Machine-learning estimates, not calculations

crystal  functional  remark  ideal work of separation [J/m^2]
Pm-3m NbO(110) on P63/mmc Ru(10-10)  ML-r²SCAN+rVV10  -  3.11
Al(111) on a Nb$_{2}$O$_{5}$(100) substrate  ML-r²SCAN+rVV10  this method failed a lab check: a work of adhesion's change between two substrates  1.2
cubic Si(110) with a monoclinic YNbO$_{4}$(010) overlayer  ML-r²SCAN+rVV10  -  1.03
hexagonal BN(0001) with a rock-salt HgPo(110) overlayer  ML-r²SCAN+rVV10  this method failed a lab check: work of separation  0.4
α-Pt$_{2}$Si(100) with a B2 ErMg(100) overlayer  ML-r²SCAN+rVV10  -  3.8
Fm-3m Au(111) on Pnnm FeAs2(001)  ML-r²SCAN+rVV10  this method failed a lab check: work of separation  2.09
Pnma Sr2Sn(100) on P-1 HfZrO4(001) [baddeleyite (001)]  ML-r²SCAN+rVV10  -  1.11
cubic CsAu(100) with a B$_{27}$-TiB(001) overlayer  ML-r²SCAN+rVV10  this method failed a lab check: work of separation  1.58
tetragonal PbTiO$_{3}$(100) with a trigonal La$_{2}$O$_{3}$(0001) overlayer  ML-r²SCAN+rVV10  -  1.57
tetragonal Sn(100) with a tetragonal V$_{8}$N(100) overlayer  ML-r²SCAN+rVV10  -  3.19
1T'-MoTe$_{2}$(001) with a monoclinic NbAs$_{2}$(001) overlayer  ML-r²SCAN+rVV10  -  1.3
R-3m PtCoO2(01-12) on P-4m2 AlInAs2(001) [zincblende (100)]  ML-r²SCAN+rVV10  this method failed a lab check: work of separation  1.08
cubic CdSe(110) with a pyrochlore Lu$_{2}$Sn$_{2}$O$_{7}$(110) overlayer  ML-r²SCAN+rVV10  -  0.65
Cmcm NbB(111) on Cmc21 Si2N2O(010)  ML-r²SCAN+rVV10  this method failed a lab check: work of separation  2.71
monoclinic HfS$_{3}$(001) with a rock-salt KF(100) overlayer  ML-r²SCAN+rVV10  -  0.24
C40 NbGe$_{2}$(10-10) with a cubic AcH$_{2}$(110) overlayer  ML-r²SCAN+rVV10  -  1.58